Estimates, from a fitted model

MnH4 [I4_1/a]: ML-estimated optical dielectric constant = 7.1